Neural-network predictions for known or invented materials

Q: What does ML-DFT-r2SCAN give for paired Al-on-In and In-on-Al antisites in In7AlSb8 (F-43m, cubic) (charge: 0)?
A: The E_f (close antisite pair) is -0.1 eV.

Q: What does ML-DFT-r2SCAN give for BaMnO2 (C2/c, monoclinic)?
A: The average linear thermal expansion coefficient at room temperature is 12 ppm/K.

Task: estimate the ML-DD-RSH-CAM result for an O-site vacancy (V_{O}) in Bi2Te2O (R-3m, rhombohedral) (remark: further charges may be stable).
Answer: (+1/0) charge transition level above the VBM 0.7 eV

Task: estimate the ML-DFT-r2SCAN result for TiAl4Mo5 (P4/mmm).
Answer: shear modulus G 68 GPa

Q: What does ML-G0W0 with spin-orbit coupling give for Ba2Gd2O5 (Ima2, orthorhombic)?
A: The predicted band-gap energy is 4.4 eV.

Q: What does ML-r2SCAN+rVV10 give for amorphous HfSiOxNy (Hf:Si = 70:30, O:N = 63:37) (remark: a learned potential made the glass)?
A: The ρ is 7.9 g/cm3.

Q: What does ML-r2SCAN+rVV10 give for amorphous W0.37La0.32Te0.31O2.21 (remark: a learned potential made the glass)?
A: The energy of formation from the elements is -2.4 eV per atom.

Task: estimate the ML-DFT-r2SCAN result for the (001) surface of Cu6GaS2 (P21/m).
Answer: r²SCAN ΔE_ads(H) 0.3 eV